Compound, Space group, Case, Functional, Remark, Result
rhombohedral Rb3Y3IrS8, R-3m, -, ML-r2SCAN+rVV10, -, formation enthalpy -1.74 eV atom⁻¹
tetragonal Li5B5Te4Se6O40(210) slab, P4, from the bulk band edges, ML-DFT-HSE06, -, IP 8.75 eV
tetragonal Sr5Sb2O2(102) slab, P4/mmm, -, ML-r2SCAN+rVV10, -, IP 2.23 eV
tetragonal Fr2RbCoF6, I4/mmm, -, ML-DFT-r2SCAN, -, predicted energy band gap 1.49 eV
tetragonal Sc2AgP2(100) slab, P4/mbm, -, ML-r2SCAN+rVV10, -, work function 4.06 eV
Ca18OsO19, R-3, -, ML-DFT-r2SCAN, -, formation enthalpy -3.02 eV atom⁻¹
tetragonal magnesium, I4/mmm, dilute limit of Si doping, ML-DFT-r2SCAN, -, enthalpy of dissolution of the solute from its elemental form 0.11 eV
tetragonal scandium arsenate, I4_1/amd, "Cl-for-O substitution (Cl_O), in the growth environment that most promotes this defect", ML-r2SCAN with HSE06 band edges, further charges may be stable, formation energy (EF = Eg/2) 2.68 eV